Properties predicted by machine learning for real and hypothetical materials (not simulated directly):

Ni4 Si1 Sn3 Sr2 (space group P-4m2) was studied in ML-r²SCAN, where its imaginary part of the dielectric function at 633 nm equals 10.

As2 Hf6 Ni1 (space group P-62m) was studied in ML-r²SCAN, where its imaginary part of the dielectric function at 633 nm equals 24.

Cu1 Fe4 Sc1 (space group F-43m) was studied in ML-r²SCAN, where its imaginary part of the dielectric function at 633 nm equals 22.

Sb2Cu5Au (space group Pbam) was studied in ML-r²SCAN, where its imaginary part of the dielectric function at 633 nm equals 19.

Within ML-r²SCAN, Al1 Ba2 Ga1 Mn6 Mo2 V14 (space group R3m) is found to have an imaginary part of the dielectric function at 633 nm of 24.

Within ML-r²SCAN, Mg3 Ni2 Ru2 Sc2 (space group P-4m2) is found to have an imaginary part of the dielectric function at 633 nm of 15.

Within ML-r²SCAN, Cu1 Ir2 Pd1 (space group P4/mmm) is found to have an imaginary part of the dielectric function at 633 nm of 28.

Cu3 Ge4 Y2 Zn1 (space group P-4m2) was studied in ML-r²SCAN, where its imaginary part of the dielectric function at 633 nm equals 22.

Within ML-r²SCAN, Hf2 Ir4 Si3 Ta1 (space group Cmmm) is found to have an imaginary part of the dielectric function at 633 nm of 17.

Ga5 Mg4 Ni2 (space group P2/m) was studied in ML-r²SCAN, where its imaginary part of the dielectric function at 633 nm equals 22.

Ga1 Pd3 Sc4 (space group R-3m) was studied in ML-r²SCAN, where its imaginary part of the dielectric function at 633 nm equals 8.

Zr6Ni2Au (space group Immm) was studied in ML-r²SCAN, where its imaginary part of the dielectric function at 633 nm equals 23.

Within ML-r²SCAN, Y3SiPt2 (space group Cmmm) is found to have an imaginary part of the dielectric function at 633 nm of 15.

Al2 Bi1 Pd4 Te3 (space group P-4m2) was studied in ML-r²SCAN, where its imaginary part of the dielectric function at 633 nm equals 15.

Sc2In3Ga (space group Fmmm) was studied in ML-r²SCAN, where its imaginary part of the dielectric function at 633 nm equals 25.

Within ML-r2SCAN+rVV10, Au2 Ba2 Hf1 Rh1 Sb2 (space group Cmcm) is found to have an imaginary part of the dielectric function at 633 nm of 13.

I3 La3 Se1 (space group I4132) was studied in ML-r2SCAN+rVV10, where its imaginary part of the dielectric function at 633 nm equals 3.

Al6 Co1 Zn5 (space group Immm) was studied in ML-r²SCAN, where its imaginary part of the dielectric function at 633 nm equals 36.

Within ML-r²SCAN, Ba1 In1 Pt2 (space group P63/mmc) is found to have an imaginary part of the dielectric function at 633 nm of 9.

Within ML-r²SCAN, B1 C1 Pd1 Y1 (space group P4/nmm) is found to have an imaginary part of the dielectric function at 633 nm of 12.

Within ML-r²SCAN, Ni6 Sn1 Zr1 (space group P4/mmm) is found to have an imaginary part of the dielectric function at 633 nm of 26.

CaTiGa2 (space group Pnma) was studied in ML-r²SCAN, where its imaginary part of the dielectric function at 633 nm equals 18.

Cr1 Mn1 Y4 (space group F-43m) was studied in ML-r²SCAN, where its imaginary part of the dielectric function at 633 nm equals 18.

Within ML-r2SCAN+rVV10, Ca4YSe5 (space group I4/mmm) is found to have an imaginary part of the dielectric function at 633 nm of 1.